Approximate values: calculated results with some random noise added.

At the approximate HSE06 with spin–orbit coupling level, the n-SBH change for B_Si at the a-Ti0.50Si0.50/Si contact (plane 3, site 1, 4 Si neighbours, sample 5) is about 0.5 eV.
Modelling Si0.5Ge0.5 contacted by amorphous Ti0.50(Si,Ge)0.50 (wide sample 3) with the Si atom at site 3 of plane 5 (first neighbours: 1 Ge, 3 Si) replaced by S with approximate r2SCAN (VASP, unrelaxed), one finds that the n-SBH change is about -0.65 eV.
At the approximate r2SCAN (Ansatz, on VASP's structure) level, the n-SBH change for P_Si at the a-Pt0.50Si0.50/Si contact (plane 3, site 1, 4 Si neighbours, sample 3) is about -0.51 eV.
With approximate HSE06 (Ansatz, unrelaxed, k points: 2), the n-SBH change for P for Ge in the film (site 3, with 5 Ti and 2 Ge as neighbours) at a contact of amorphous Ti0.50(Si,Ge)0.50 on Si0.5Ge0.5, sample 3 is about 0.1 eV.
The approximate r2SCAN (Ansatz, on VASP's structure, cells: 2) number for the n-SBH change of arsenic replacing silicon at site 2 (surrounded by 1 Co and 4 Si) in atomic plane 2 of sample 1 of an amorphous Co0.50Si0.50 contact on silicon is about -0.38 eV.
The predicted n-SBH change for the Ga-doped a-Ti0.50(Si,Ge)0.50/Si0.5Ge0.5 contact (wide-cell sample 9, dopant on Ge site 5 in plane 2, with 3 Ge and 1 Si neighbors), using approximate r2SCAN (VASP, relaxed, force limit: 0.01), is 0.0 eV.
For the Se impurity occupying Si site 3 in atomic plane 2 of an amorphous Ti0.62(Si,Ge)0.38 contact to Si0.5Ge0.5 (sample 2, neighbouring atoms: 1 Ti, 2 Ge and 2 Si), the n-SBH change at the approximate HSE06 with spin–orbit coupling level of theory is about -0.19 eV.
Estimated n-SBH change for P substituting for Si on the film side of the interface between Si and amorphous Ti0.50Si0.50 (sample 8, site 2, coordinated by 2 Ti and 4 Si) (approximate HSE06 with spin–orbit coupling): 0.09 eV.
The value we adopt for the approximate r2SCAN (VASP, relaxed, k points: 4) n-SBH change of B for Si in plane 1 (site 1, with 2 Ge and 2 Si as neighbours) at a contact of amorphous Ti0.50(Si,Ge)0.50 on Si0.5Ge0.5, sample 13 is about 0.16 eV.
Approximate r2SCAN (VASP, relaxed) predicts the n-SBH change for the amorphous Ti0.50(Si,Ge)0.50 contact to Si0.5Ge0.5 with In replacing Ge in the film (wide sample 4, site 11, neighbouring atoms 4 Ti, 2 Ge and 1 Si) to be 0.0 eV.
The value we adopt for the approximate HSE06 with spin–orbit coupling n-SBH change of boron replacing silicon at site 2 (surrounded by 3 Hf and 3 Si) in atomic plane 1 of sample 3 of an amorphous Hf0.50Si0.50 contact on silicon is 0.1 eV.
The n-SBH change for Ga substituting for Si in atomic plane 3 of the interface between amorphous Ti0.33(Si,Ge)0.67 and Si0.5Ge0.5 (site 2, coordinated by 1 Ge and 3 Si, sample 4), according to approximate r2SCAN (VASP, relaxed), is 0.5 eV.
If you need the n-SBH change for tin replacing silicon at site 1 (surrounded by 1 Hf and 4 Si) in atomic plane 2 of sample 3 of an amorphous Hf0.50Si0.50 contact on silicon, approximate r2SCAN (VASP, relaxed, spin orbit: False) gives 0.0 eV.
In the approximate HSE06 with spin–orbit coupling description of Se for Si in plane 5 (site 8, with 4 Si as neighbours) at a contact of amorphous Ti0.50Si0.50 on Si, wide sample 1, the n-SBH change is -0.4 eV.
For Sb at film void site 1 (neighbors Ti ×3, Ge ×4, Si ×4) in a-Ti0.50(Si,Ge)0.50/Si0.5Ge0.5 contact stack sample #21, the n-SBH change expected from approximate r2SCAN (VASP, relaxed) is 0.2 eV.
We consider In_Si at the a-Ti0.50Si0.50/Si contact (plane 2, site 1, 4 Si neighbours, sample 19), for which the approximate r2SCAN (VASP, relaxed, spin orbit: False) n-SBH change is 0.10 eV.
Estimated n-SBH change for the Se_Si impurity at film site 3 in wide sample 8 of the Si/a-Ti0.50Si0.50 interface (local coordination 6 Ti + 1 Si) (approximate r2SCAN (VASP, relaxed)): 0.05 eV.
The short answer is that the approximate r2SCAN (Ansatz, on VASP's structure, spin orbit: False) n-SBH change for the Sb-on-Si defect in atomic layer 5 (site 8, next to 4 Si atoms) of the Si/amorphous Ti0.50Si0.50 junction, wide sample 1 is about -0.49 eV.
